Li2CuPSe4 (I-4); ML-r2SCAN+D4; estimated band-gap energy: 1.47 eV
ordered Ca0.25Sr0.75F2 (Pm-3m, no. 221), v(F); ML-r2SCAN with HSE06 band edges (remark: further charges may be stable); transition level ε(+/0) measured from the VBM: 7.27 eV
RhPt3Sb4 (P-3m1, no. 164), (01-12)-oriented surface; ML-DFT-r2SCAN; work function: 4.72 eV
ZnGa2SnO6 (R3), O migration by the vacancy mechanism, charge: -2, path: the easiest; ML-HSE06 on a learned potential's paths; Em: 1.22 eV